Surrogate-model predictions for known or invented materials (not first-principles results)

1. amorphous 57.8SiO2–35.3MgO–7Al2O3 (mol%): ML-r2SCAN with HSE06's shift (remark: a learned potential made the glass; this method failed a lab check) estimated E_Tauc 6.1 eV
2. ruthenium(0001)/Mo-terminated molybdenum diboride (0001): ML-r2SCAN+rVV10 (remark: this method failed a lab check) reversible work per unit area to separate the interface into two free surfaces 5.7 J/m2
3. CoAs2O6 (space group P321): ML-r2SCAN+U effective mass of a hole (m*h) 14 m₀
4. scandium trialuminide (111)/baddeleyite-type zirconia(111): ML-r2SCAN+rVV10 (remark: this method failed a lab check) reversible work per unit area to separate the interface into two free surfaces 1.2 J/m2
5. KRh2Sb2 (potassium rhodium antimonide) (space group Pnma), interstitial Sb (Sb_i) diffusion, path: the easiest: ML-r2SCAN on a learned potential's paths Em 0.6 eV
6. Tc3Ni electrode on amorphous zirconia: ML-r²SCAN (remark: a learned potential made the glass; this method failed a lab check) metal gate effective work function 4.3 eV
7. Ti3Ga intermetallic (space group P6_3/mmc), (10-13) face: ML-r²SCAN work function Φ 4.0 eV
8. Au3Mg electrode on amorphous zirconia: ML-r²SCAN (remark: a learned potential made the glass) W_sep (unrelaxed) 1.5 J/m2